| Compound | Method | Remark | Estimated E_Tauc [eV] |
|---|---|---|---|
| amorphous Si74Nb26 oxynitride with 71% N | ML-r²SCAN with HSE06's shift | a learned potential made the glass; this method failed a lab check | 3.24 |
| amorphous SiYAlON (19.9 at.% Si, 19.1 at.% Y, 2.5 at.% Al, 31 at.% O and 27.5 at.% N) | ML-r²SCAN with HSE06's shift | a learned potential made the glass; this method failed a lab check | 4.27 |
| amorphous hafnium lanthanum silicon zirconium oxide (La/(Hf+La+Si+Zr) = 0.38, Si/(Hf+La+Si+Zr) = 0.09, Zr/(Hf+La+Si+Zr) = 0.05) | ML-r²SCAN with HSE06's shift | a learned potential made the glass; this method failed a lab check | 5.52 |
| amorphous titanium niobium oxide (Nb/(Ti+Nb) = 0.5) | ML-r²SCAN with HSE06's shift | a learned potential made the glass; this method failed a lab check | 4.07 |
| amorphous silicon aluminum boron oxide (Al/(Si+Al+B) = 0.29, B/(Si+Al+B) = 0.2) | ML-r²SCAN with HSE06's shift | a learned potential made the glass; this method failed a lab check | 6.92 |
| amorphous AlHfSrON (22.9 at.% Al, 11.2 at.% Hf, 10.8 at.% Sr, 29.7 at.% O and 25.3 at.% N) | ML-r²SCAN with HSE06's shift | a learned potential made the glass; this method failed a lab check | 3.76 |
| amorphous B69P31 oxide | ML-r²SCAN with HSE06's shift | a learned potential made the glass; this method failed a lab check | 7.64 |
| amorphous aluminum hafnium zirconium oxide (Hf/(Al+Hf+Zr) = 0.34, Zr/(Al+Hf+Zr) = 0.2) | ML-r²SCAN with HSE06's shift | a learned potential made the glass; this method failed a lab check | 5.50 |
| amorphous Se-S-Sb (16 at.% S and 4 at.% Sb, balance Se) | ML-r²SCAN with HSE06's shift | a learned potential made the glass; this method failed a lab check | 1.47 |
| amorphous Se-Sb-Ca (32 at.% Sb and 21 at.% Ca, balance Se) | ML-r²SCAN with HSE06's shift | a learned potential made the glass; this method failed a lab check | 1.43 |
| amorphous tantalum aluminum zirconium oxide (Al/(Ta+Al+Zr) = 0.14, Zr/(Ta+Al+Zr) = 0.11) | ML-r²SCAN with HSE06's shift | a learned potential made the glass; this method failed a lab check | 4.74 |
| amorphous Ni61Zr39 oxide | ML-r²SCAN with HSE06's shift | a learned potential made the glass; this method failed a lab check | 4.50 |
| amorphous Ge-Te-Se (25 at.% Te and 9 at.% Se, balance Ge) | ML-r²SCAN with HSE06's shift | a learned potential made the glass; this method failed a lab check | 0.36 |
| amorphous silicon barium oxide (Ba/(Si+Ba) = 0.41) | ML-r²SCAN with HSE06's shift | a learned potential made the glass; this method failed a lab check | 6.01 |
| amorphous Te-As-Ga-Ba (20 at.% As, 16 at.% Ga and 9 at.% Ba, balance Te) | ML-r²SCAN with HSE06's shift | a learned potential made the glass; this method failed a lab check | 0.90 |
| amorphous Hf0.65Zr0.26La0.09O0.782N0.782 | ML-r²SCAN with HSE06's shift | a learned potential made the glass; this method failed a lab check | 3.12 |
| amorphous tantalum aluminum zirconium oxide (Al/(Ta+Al+Zr) = 0.37, Zr/(Ta+Al+Zr) = 0.06) | ML-r²SCAN with HSE06's shift | a learned potential made the glass; this method failed a lab check | 4.84 |
| amorphous GeMgON (25.3 at.% Ge, 19.1 at.% Mg, 27.8 at.% O and 27.8 at.% N) | ML-r²SCAN with HSE06's shift | a learned potential made the glass; this method failed a lab check | 3.38 |
| amorphous Zr50S37Se13 | ML-r²SCAN with HSE06's shift | a learned potential made the glass; this method failed a lab check | 2.76 |
| amorphous SiMgON (27 at.% Si, 13.9 at.% Mg, 41.4 at.% O and 17.7 at.% N) | ML-r²SCAN with HSE06's shift | a learned potential made the glass; this method failed a lab check | 5.33 |
| amorphous As-Ge-Nb-S (27 at.% Ge, 24 at.% Nb and 21 at.% S, balance As) | ML-r²SCAN with HSE06's shift | a learned potential made the glass; this method failed a lab check | 1.49 |
| amorphous silicon indium aluminum oxide (In/(Si+In+Al) = 0.22, Al/(Si+In+Al) = 0.1) | ML-r²SCAN with HSE06's shift | a learned potential made the glass; this method failed a lab check | 4.55 |
| amorphous Si66La18K9Mg7 oxide | ML-r²SCAN with HSE06's shift | a learned potential made the glass; this method failed a lab check | 6.52 |
| amorphous Ge58Sb6Se36 | ML-r²SCAN with HSE06's shift | a learned potential made the glass; this method failed a lab check | 0.52 |